Machine-learning estimates, not calculations

At the surrogate HSE06 level, B on Si's site next to a vacancy of Si in alpha-quartz SiO2 (space group P3221) (remark: shallow levels aren't counted) shows a -4/-5 ionization level above the VBM of 6.28 eV. According to ML-HSE06, the nearest-neighbour pair of As on the C sublattice and interstitial H in 4H-SiC (remark: shallow levels aren't counted) has a ε(+2/0) above the valence band maximum of 1.21 eV. According to ML-estimated HSE06, Cl on the O site paired with a Li_i interstitial in hexagonal La2O3 (remark: shallow levels aren't counted) has a transition level above valence band (0/-1) of 5.11 eV. According to ML-HSE06, the V_O-V_O complex in B1 MgO (remark: shallow levels aren't counted) has an energy of the +4/+3 transition above the valence band top of 1.9 eV. At the ML-estimated HSE06 level, interstitial Ga paired with a single Na interstitial at nearest-neighbour distance in wurtzite GaN (remark: shallow levels aren't counted) shows an energy of the +4/+2 transition above the valence band top of 1.55 eV. At the ML-predicted HSE06 level, a complex of carbon on the hafnium site and phosphorus in place of one oxygen atom in HfO2 (space group Pca21) (remark: shallow levels aren't counted) shows a transition level above valence band (+1/-1) of 2.87 eV. According to surrogate HSE06, substitutional Sn on the Al sublattice paired with Zn substituting for Al in alpha-Al2O3 (remark: shallow levels aren't counted) has a 0/-2 charge-state transition energy above the VBM of 6.29 eV. According to ML-predicted HSE06, Al in place of one Hf atom next to a Na interstitial in HfZrO4 (space group Pc) (an ordered alloy) (remark: shallow levels aren't counted) has a location of ε(+1/0) above the valence band edge of 0.75 eV. According to surrogate HSE06, Sn replacing a B atom next to an extra, interstitial Cr atom in BN (space group F-43m) (remark: shallow levels aren't counted) has a ε(+3/+2) − E_V of 1.42 eV. According to ML-predicted HSE06, the C_O-Ti_Ge complex in quartz-type GeO2 (remark: shallow levels aren't counted) has a 0/-1 thermodynamic level (from VBM) of 3.97 eV. At the estimated HSE06 level, the nearest-neighbour configuration of one Li atom in an interstitial position and the O_C substitutional defect in cubic diamond (C) (remark: shallow levels aren't counted) shows an energy of the 0/-1 transition above the valence band top of 3.36 eV. At the ML-predicted HSE06 level, the Mo monovacancy adjacent to substitutional Mn on the Mo site in 2H-MoS2 (space group P63/mmc) (remark: shallow levels aren't counted) shows a transition level above valence band (0/-1) of 0.27 eV.